- CrY3O6 (space group #148): ML-r2SCAN+U, with HSE06's ε∞ static dielectric constant ε_0 11.6
- YAgO2 (space group #15), zirconium replacing yttrium (Zr_Y): ML-r2SCAN with HSE06 band edges (remark: further charges may be stable) (+/0) defect level above the top of the valence band 2.96 eV
- Zr2Lu2O7 (space group #194): ML-DFT-HSE06 high-frequency relative permittivity 3.90
- Ti(0001) on top of Y2SiO5(−111): ML-r2SCAN+rVV10 (remark: this method failed a lab check) interface separation energy 1.95 J/m2
- Al0.1875Ga0.8125N/In0.0625Al0.6875Ga0.25N on GaN(10−10): ML-HSE06 with spin–orbit coupling (remark: this method failed a lab check) conduction band lineup (second layer measured from the first layer) 0.31 eV
- CaPtSi (space group P213): ML-DFT-r2SCAN electrical resistivity at 300 K 26.3 micro-ohm cm
- FeCrTa2C3 (space group #164): ML-DFT-r2SCAN ΔE_f -0.28 eV/atom
- Cr(110) on top of CeO2(110): ML-r2SCAN+rVV10 with HSE06 band edges electron barrier height 0.51 eV
- Pt3Sn(111) on Ta2O5(111) (B-type pentoxide structure): ML-r2SCAN+rVV10 with HSE06 band edges electron barrier height 1.54 eV
- BiSO3F (space group #11): ML-r2SCAN+rVV10 ΔE_f -1.59 eV/atom
- As33Te67 glass: ML-r2SCAN+D3 (remark: a learned potential made the glass) estimated band gap (tail states excluded) 0.94 eV
- Pt3Zn/ZnO(000-1): ML-DFT-r2SCAN interfacial energy 1.31 J/m2
- bilayer PdAsTe: ML-r2SCAN+rVV10 (remark: this method failed a lab check) separation energy per unit area 0.534 J/m2
- Mn2MgNa8O3F8 (space group #156): ML-DFT-HSE06 ΔE_f -2.59 eV/atom
- F-43m AlAs(110) on R-3m YOF(0001): ML-r2SCAN+rVV10 with HSE06 band edges valence band lineup (film measured from the substrate) 3.58 eV
- Zr (space group #194), dilute limit of Ag doping: ML-DFT-r2SCAN ΔH_sol (elemental solute reference) 0.29 eV
- ordered Al0.125Ga0.875N (space group #8): ML-r2SCANh high-frequency relative permittivity 5.06
- CrBiO3 (space group #161): ML-DFT-r2SCAN electron effective mass 0.60 mₑ
- Zr2HfN4 (space group #62), zirconium hopping between interstitial positions, ion charge: 2, path: the easiest: ML-HSE06 on a learned potential's paths E_mig 1.64 eV
- TaTiLaO6 (space group #34): ML-DFT-HSE06 high-frequency relative permittivity 4.70
- Hf3P2 (space group #62), (201) surface: ML-DFT-r2SCAN E_surf 1.79 J/m2
- Al5CuTeS7 (space group #164), (10-12) surface: ML-DFT-r2SCAN E_surf 0.40 J/m2
- TaNi3(100)/CuInO2(01-12): ML-r2SCAN+rVV10 (remark: this method failed a lab check) work of separation per unit area 2.37 J/m2
- C9H3N3 (space group #15): ML-DFT-r2SCAN electron effective mass 3.3 mₑ
- AlIn2AsSe3 (space group #1): ML-r2SCAN and r2SCAN+rVV10 static dielectric constant ε_0 10.7
- amorphous Si0.7P0.3O2.15 on InGaP2: ML-r2SCAN with hybrid band edges (remark: a learned potential made the glass; this method failed a lab check) electron barrier height 3.91 eV
- ZrIr2 on Si(111), with segregated In: ML-DFT-r2SCAN interfacial energy 0.12 J/m2
- ordered Sr0.5Ca0.5Te0.5Se0.5 (space group #156): ML-r2SCAN+rVV10 estimated band gap 2.30 eV
- In (space group P63/mmc), dilute Pt solute: ML-DFT-r2SCAN ΔH_sol (elemental solute reference) -0.52 eV
- CoMg23Hf6 (space group #225): ML-DFT-r2SCAN estimated band gap 0.00 eV
- IrFeBaP2 (space group #119), (001) surface: ML-DFT-r2SCAN E_surf 0.76 J/m2
- C3H7ZnNO7 (space group #19): ML-r2SCAN+rVV10 hole effective mass m_h* 7.6 mₑ